Crystal	Symmetry	Functional	Imaginary part of the interband dielectric function at 1 eV
Ca₅Nb₃N₈	R3̄m	ML-r²SCAN	0.70
Ba₃Na₃AsAu₅	Cmmm	ML-r²SCAN	18.1
Ca₁₅Nb₆Ga₄Sn₂Rh₆	Cmmm	ML-r²SCAN	26.3
Ca2CoIr	R3m	ML-r2SCAN+rVV10	16.6
Y₂CoCu₃	Pmm2	ML-r²SCAN	40.4
MgZrPt₂Ni₂	P3̄m1	ML-r²SCAN	39.0
Sr₅Al₉	P3̄	ML-r²SCAN	34.8
InCu₈Ga₄	I4/mmm	ML-r²SCAN	59
TmTa₁₀Pt₂	P4/nmm	ML-r²SCAN	47.5
BaSr3Mn4In2	P-31m	ML-r²SCAN	25.4
Mg4ZnSi2	Cmcm	ML-r²SCAN	30.8
La₃Hg₂As₂₄Pt₈	Im3̄	ML-r²SCAN	11.5
CaRh2Ge2	Fddd	ML-r²SCAN	26.1
Ba6Rh2Ag	P-31m	ML-r²SCAN	19.0
Ni₃PtIn₃Al	R3	ML-r²SCAN	36.0
Ba₄Ra₈Mg₃Bi₉O₃₆	C2	ML-r²SCAN	0.465
Sr₁₀Mg₄Nb₆Rh₅	C2/m	ML-r²SCAN	29.5
Y₂Rh₂Ga	Fdd2	ML-r²SCAN	36.9
La₄Al₉Ga₃Pt₄	I4̄m2	ML-r²SCAN	32.5
Sc₂Be₃Zn₂Au	Imma	ML-r²SCAN	33.0
Ba₄Sr₁₄Ir₆Os₃	Cc	ML-r²SCAN	18.3
Ba₂GaFeGePd	P3m1	ML-r²SCAN	23.4
Zr₂AuGa₃	Cm	ML-r²SCAN	31.5
TbZn₂Pt₂	P4₃32	ML-r²SCAN	39.4
SrLa₄Pt₄	I4/m	ML-r²SCAN	28.0
Cu₃Rh₃S₈	R3̄m	ML-r²SCAN	10.7
V3Ta2B6	Cmmm	ML-r²SCAN	36.8
Y₈As₃NS₄	R3̄m	ML-r²SCAN	9.5
YNbRu4Sn2	P2/m	ML-r²SCAN	18.8
Ta₂VNi	P4/mmm	ML-r²SCAN	44.1
Ba6Al3AsPt8	I4/mmm	ML-r²SCAN	21.9
BaPt₂Si	Pnma	ML-r²SCAN	24.0